Machine-learning estimates, not calculations

Compound & Functional & Remark & Work per unit area to separate the interface into two free surfaces [J m-2] \\
\hline
TiN(100)/KGa₃(112) stack & estimated r²SCAN+rVV10 & this method failed a lab check: work of separation & 1 \\
W₂B(101)/CoPt(001) stack & estimated r²SCAN+rVV10 & - & 5.4 \\